# Estimates from a network trained on simulations for materials that may not exist

Calculations on Tb3Ni6Al2 [Im-3m] with ML-DFT-r2SCAN yield an intrinsic resistivity at 300 K of 78 uOhm cm.

With ML-DFT-r2SCAN, we obtain for SrAcAlSiO6 [P4/nmm] a bulk modulus K of 205 GPa.

Calculations on LaZr2Cu [P4mm] with ML-DFT-r2SCAN yield a bulk modulus K of 70 GPa.

Calculations on the Mo(110)/MgB-terminated MgB2(10−14) (aluminium diboride structure) interface with ML-r2SCAN+rVV10 (remark: this method failed a lab check) yield a work of separation of 3.5 J m-2.

With ML-DFT-r2SCAN, we obtain for Mg in Co at 750 K a grain-boundary segregation free energy ΔG_seg of -0.5 eV.

With ML-r2SCAN+rVV10 with HSE06 band edges, we obtain for the IrTe2/1L-GaS junction (remark: this method failed a lab check) a φBn of 1.3 eV.

Calculations on LaPd2Ga2 [I4/mmm] with ML-DFT-r2SCAN yield an elastic shear modulus of 19 GPa.

Calculations on amorphous Sb39Se53S8 with ML-r2SCAN+rVV10 (remark: a learned potential made the glass) yield a formation energy of -0.2 eV/atom.